compound; space group; system; functional; energy to exchange two nearby atoms [eV]
CaYAuSe3; Cmcm; Au and Ca on each other's sites, charge: 0; ML-r²SCAN+rVV10; 1.58
Pd4O5; Cmmm, orthorhombic; O_Pd–Pd_O double antisite, charge: 0; ML-DFT (r2SCAN); 4.63
Pd3Te2; R32, rhombohedral; Pd_Te–Te_Pd double antisite, charge: 0; ML-DFT (r2SCAN); 2.95
NiY2O4; Pnma, orthorhombic; Ni_Y–Y_Ni double antisite, charge: 0; ML-DFT (r2SCAN); 1.90
TaMoSi; Ima2, orthorhombic; Mo_Ta–Ta_Mo double antisite, charge: 0; ML-DFT (r2SCAN); 0.30
Rh2MnSn; Fm-3m, cubic; Mn_Sn–Sn_Mn double antisite, charge: 0; ML-DFT (r2SCAN); 1.21
Fe3Al; Fm-3m; Al and Fe on each other's sites, charge: 0; ML-DFT (r2SCAN); -0.14
FeRh4Al3; P4/mmm, tetragonal; Fe_Rh–Rh_Fe double antisite, charge: 0; ML-DFT (r2SCAN); 0.51
Ti3MnAl2; Cmmm; Mn and Al on each other's sites, charge: 0; ML-DFT (r2SCAN); 0.45
LiAgGeO2; P21/c, monoclinic; Ag_Ge–Ge_Ag double antisite, charge: 0; ML-DFT (r2SCAN); 2.29
Sr5ScTi4O15; Cm, monoclinic; Sc_Ti–Ti_Sc double antisite, charge: 0; ML-DFT (r2SCAN); -0.17
BaScGa5Pd9; P21/c, monoclinic; Ga_Pd–Pd_Ga double antisite, charge: 0; ML-DFT (r2SCAN); 1.00
YTaGa8Si2; P-6m2; Ta and Y on each other's sites, charge: 0; ML-DFT (r2SCAN); 1.73
Ba3V2O7; Cmc21, orthorhombic; single V ↔ Ba site swap, charge: 0; ML-r²SCAN+U; 4.40
Rb4As2S5; Cm, monoclinic; As_Rb–Rb_As double antisite, charge: 0; ML-DFT (r2SCAN); 2.03
Rb3Ru2O6; R3; Rb and Ru on each other's sites, charge: 0; ML-DFT (r2SCAN); 4.09